Estimates, from a fitted model

For each compound: ML-estimated E_g [electron volts]; ML-estimated thermal conductivity κ [W/(cm K)]; ML-estimated atomic volume Ω [Å³]; ML-estimated bulk modulus [GPa]
Co1 F6 Ir1 = 2.02 0.026 12.52 27.1
Fm-3m Rb2SnI3Br3 = 1.61 0.0045 38.8 11.8
Cs3 P5 S18 Sn2 = 2.80 0.009 27.5 15.3
InO$_{6}$SbSr$_{0.6}$Ba$_{1.4}$ = 3.56 0.029 13.99 150
F1 Na3 S11 Ta2 = 2.17 0.010 22.8 21.7
Ba7Sc6Ga2O19 = 4.89 0.019 15.19 120
CuAuS0.06Se3.94 = 0.61 0.015 21.9 41.7
Ca$_{2}$MgB$_{1.5}$La$_{0.5}$O$_{6}$ = 6.43 0.025 11.76 115
K1 Sb1 Te2 = 0.50 0.0080 35.5 24.1
Fe2 Ni2 O5 Se2 Sr3 = 1.20 0.025 15.24 82
SbH4NBr6 = 2.57 0.0066 22.7 11.6
BaGd2S4 = 2.85 0.014 25.5 63
BaAg$_{2}$Si$_{0.02}$Ge$_{0.98}$Se$_{4}$ = 1.54 0.0048 26.5 39.0
Ge1 S4 Zn2 = 3.12 0.035 21.1 53
Os$_{0.85}$Ir$_{0.15}$Sb$_{2}$ = 0.28 0.051 21.4 139
Ag1 As2 Fe3 S2 = 0.46 0.015 15.46 97
Cu1 In1 Pb1 S4 = 1.04 0.011 22.1 47.7
Pd1 Se6 V3 = 0.29 0.025 19.29 58
Al$_{0.9}$Fe$_{0.1}$F$_{3}$ = 5.66 0.068 11.40 45.8
Cl6 Cs2 Ga1 Na1 = 5.31 0.008 28.2 21.7
Na4.2Ag2.8AsS6 = 2.05 0.0048 22.0 32.2
Fe1 Pd1 S2 = 0.55 0.10 17.94 80
Cu1 Sc5 Se8 = 1.06 0.022 23.1 69
Ag$_{0.475}$Cu$_{0.025}$SiPb$_{1.75}$S$_{4}$ = 1.89 0.0053 23.6 37.3